ML estimates for known or invented materials (not first-principles results):

monoclinic GaTb2Se in C2/m
functional: ML-HSE06 hybrid DFT
remark: 4f levels left out
predicted electronic band gap: 0.00 eV

monoclinic MgYLaGeO6 in P21
functional: ML-HSE06 hybrid DFT
predicted electronic band gap: 6.30 eV